Estimates, from a fitted model

Each compound, then its ML-estimated volume per atom V₀ [Å³]
Pu3PaCo6: 15.91
K2ZrU3O12 [C2/c]: 15.55
PaP$_{2}$ (protactinium diphosphide): 19.31
USnTe$_{4}$: 31.5
KUBO$_{5}$: 14.87
Fe$_{2}$Ga$_{2}$U: 15.99
UPN: 15.85
Na$_{3}$Tl$_{2}$U$_{3}$SbO$_{15}$: 15.04
Th$_{2}$Sn: 30.6
U$_{2}$Sc$_{3}$SO: 19.52
UCo0.95Pb0.05O4: 12.45
Mo$_{0.1}$Np$_{0.9}$O$_{2}$: 13.50
KUBiO$_{5}$: 16.86
UV$_{2}$PClO$_{10}$: 15.58
URh2Ba3P9: 21.3
Li$_{4}$Th$_{2}$Se$_{3}$O$_{15}$: 12.85